# Estimates from a network trained on simulations for known or invented materials

formula, functional, remark, form. energy [eV atom⁻¹]
glassy Al0.62Si0.38O1.358N0.221, ML-r2SCAN, a learned potential made the glass, -2.73